# Machine-learning estimates for real and hypothetical materials (not first-principles results)

- NiPd4AlP [P4/mmm]: ML-r2SCAN meta-GGA shear modulus μ 77 GPa
- RuP2 [Fddd], at 300 K: ML-r2SCAN meta-GGA k_L (no isotope scattering) 39 W/m-K